Formula  Symmetry  Functional  Electron effective mass m* [m0]
monoclinic copper(II) metavanadate  #15  ML-r²SCAN+U  6.5
monoclinic La2Ti2SiO9  #12  ML-r²SCAN  1.84
hexagonal TlV3O6(TeO3)2  #173  ML-r²SCAN  9.4
triclinic C20H11FN2O2  #2  ML-r²SCAN+rVV10  6.2
rhombohedral Co2CrTi3(PO4)6  #146  ML-r²SCAN+U  31
monoclinic Ba6SnBi4  #7  ML-r²SCAN+rVV10  0.79
trigonal K2Sn2Ge2O7  #164  ML-r²SCAN  0.55
triclinic Ti4Se2O13  #1  ML-r²SCAN+U  3.7
NaCd2AlF8  Cmmm  ML-r²SCAN  0.56
orthorhombic H11Au6C4BrN6  #58  ML-r²SCAN+rVV10  0.45
tetragonal AgBaTaO4  #107  ML-r²SCAN  0.46
triclinic LuY8Mn7O24  #2  ML-r²SCAN+U  1.81
monoclinic LiAl7V2H4O18  #14  ML-r²SCAN  22.6
tetragonal LaHg3P3  #82  ML-r²SCAN  0.149
tetragonal AgV2ZrO8  #119  ML-r²SCAN  4.1
orthorhombic Ni2CoV2O8  #64  ML-r²SCAN+U  5.9